At the ML-DFT (r2SCAN) level, Nb2Fe2NiRu2Pt (R-3) shows a reflectivity at the bottom of the spectral dip of 57.8 %.
According to ML-DFT (r2SCAN), NaHfOTe2 (C2/m) (at 300 K) has a lattice thermal conductivity along [001] of 1.31 W/m-K.